{"compound": "Nd5NSe4", "space_group": "C2/m", "method": "ML-r²SCAN", "Drude plasma frequency [eV]": 3.41}
{"compound": "Cs4Zr2Zn3As10", "space_group": "Pma2, #28", "system": "As on the Zn site (As_Zn), in the growth that favours it most", "method": "ML-r²SCAN with HSE06 band edges", "remark": "further charges may be stable", "formation energy with the Fermi level at midgap [eV]": 1.07}
{"compound": "Pnma BeAl2O4(101) on C2/m Ga2O3(100)", "method": "ML-r²SCAN+rVV10 with HSE06 band edges", "VBO (BeAl2O4 relative to Ga2O3) [eV]": -0.02}
{"compound": "Mg7Sn9O24", "space_group": "P1, #1", "method": "ML-r²SCAN", "predicted E_gap [eV]": 1.41}
{"compound": "C14H8Cl4N2OS", "space_group": "P-1, #2", "system": "(001) surface plane, from the bulk band edges", "method": "ML-HSE", "ionization potential (IP) [eV]": 5.91}
{"compound": "glassy Ta0.84Mg0.16O2.26", "method": "ML-r²SCAN", "remark": "a learned potential made the glass", "static dielectric constant": 17.8}
{"compound": "In", "space_group": "I4/mmm, #139", "system": "dilute P impurity", "method": "ML-r²SCAN", "solution energy E_sol (elemental solute reference) [eV]": 0.86}
{"compound": "Sr2LaRbF8", "space_group": "I4/mmm, #139", "system": "(111) surface plane", "method": "ML-r²SCAN", "surface energy γ [J/m^2]": 0.44}
{"compound": "HfOsAs", "space_group": "Cm", "system": "(110) surface", "method": "an ML model of the study of adsorption in HSE06 (starting from r²SCAN's structures)", "hydrogen adsorption energy calculated with the HSE06 hybrid functional [eV]": -0.98}
{"compound": "Y4AuO4(PO4)3", "space_group": "P1", "method": "ML-r²SCAN+U and HSE06", "static dielectric constant": 10.2}
{"compound": "ZnCr4CuO8", "space_group": "Fd-3m, #227", "method": "ML-HSE", "electronic dielectric constant": 5.01}
{"compound": "rhombohedral SrSnO3(0001) covered by AlN(11-20)", "method": "ML-r²SCAN+rVV10 with HSE06 band edges", "VBO (AlN relative to SrSnO3) [eV]": 1.64}
{"compound": "HfCrIr2RuRh5", "space_group": "P3m1, #156", "method": "ML-r²SCAN", "B0 [GPa]": 270}
{"compound": "Sr2ZrGe4O12", "space_group": "P4/nbm, #125", "method": "ML-r²SCAN", "electronic dielectric constant": 3.36}
{"compound": "junction between NaTaxNb1−xO3 (x = 0.25) and SrHfxTi1−xO3 (x = 0.5) grown on PbTiO3(001)", "method": "an ML model of a dielectric-dependent hybrid + spin-orbit coupling", "remark": "this method failed a lab check", "CBO (SrHf0.5Ti0.5O3 relative to NaTa0.25Nb0.75O3) [eV]": 1.10}
{"compound": "MgCrB3O7", "space_group": "P1", "system": "at 300 K", "method": "ML-r²SCAN+U", "monoisotopic lattice thermal conductivity [W/mK]": 19.2}